Estimated by a model fitted to DFT

With ML-predicted r2SCAN+rVV10, we obtain for Ni3Sn4 (20-1) with a Zr5Si3 (0001) overlayer an ideal work of separation of 3 J/m². Calculations on Fe (110) with a ZrRh3 (100) overlayer with ML-predicted r2SCAN+rVV10 yield an ideal work of separation of 4.7 J/m².